formula	symmetry	system	method	remark	result
CuZnNb(VO<sub>4</sub>)<sub>3</sub>	R3c	Cu–Nb antisite pair, charge: 0	ML-r2SCAN	-	formation energy of a close antisite pair 1.27 eV
hexagonal C(0001)/SnHfO<sub>4</sub>(010) (P2/c), fit 2	-	-	ML-r²SCAN+rVV10	this method failed a lab check	work of separation 0.35 J m⁻²
KGeTaO<sub>5</sub>	Pnna	-	ML-r2SCAN	-	static dielectric constant ε<sub>0</sub> 14.7
Sr<sub>12</sub>Bi<sub>18</sub>Te<sub>26</sub>Se<sub>13</sub>	Cc	-	ML-r²SCAN+rVV10	-	estimated band gap 0.84 eV
CaScMnCrC<sub>3</sub>	C2	-	ML-r2SCAN	-	bulk resistivity at room temperature 80 micro-ohm cm
Ni<sub>3</sub>PtB<sub>2</sub>	P-1	(10-3) surface plane	ML-RPBE	-	RPBE E<sub>ad</sub>(CO) -1.37 eV
Zn<sub>3</sub>Ni<sub>4</sub>Au<sub>3</sub>F<sub>16</sub>	Imm2	-	ML-HSE06	-	estimated band gap 0.44 eV
YH<sub>30</sub>C<sub>12</sub>Br<sub>2</sub>N<sub>3</sub>O<sub>2</sub>	P3m1	-	ML-r²SCAN+rVV10	-	CBM effective mass 2.24 m_0
interface of Mg<sub>0.25</sub>Zn<sub>0.75</sub>O with ZnO, pseudomorphic on Cd<sub>0.125</sub>Zn<sub>0.875</sub>O(10−10)	-	-	ML-HSE06+SOC	this method failed a lab check	valence band offset (Mg<sub>0.25</sub>Zn<sub>0.75</sub>O relative to ZnO) -0.19 eV
monoclinic BiAl3O6	P21/c	Cl_{O}	ML-r²SCAN with HSE06 band edges	further charges may be stable	trap level E<sub>t</sub> − E<sub>v</sub> (+/0) 3.98 eV
Hf2Ga on O-terminated diamond(110)	-	-	ML-r²SCAN with HSE06 band edges	this method failed a lab check	n-type barrier height 3.04 eV
BaMoO<sub>3</sub>(100)/FeBO<sub>3</sub>(10-14)	-	-	ML-r²SCAN+rVV10 with HSE06 band edges	this method failed a lab check	n-type barrier height 1.02 eV
VMoNi<sub>14</sub>	P4/mmm	(201) surface plane	ML-r2SCAN	-	vacuum work function 4.94 eV
CoAl(110) coating on BaO(001)	-	-	ML-r²SCAN+rVV10 with HSE06 band edges	-	n-type barrier height 1.83 eV
NaLi<sub>3</sub>WO<sub>5</sub>	P-1	-	ML-HSE06	-	optical dielectric constant 3.25
MoS<sub>2</sub> monolayer on a NiSi<sub>2</sub>(111) electrode	-	-	ML-r²SCAN+rVV10 with HSE06 band edges	this method failed a lab check	n-type barrier height 0.50 eV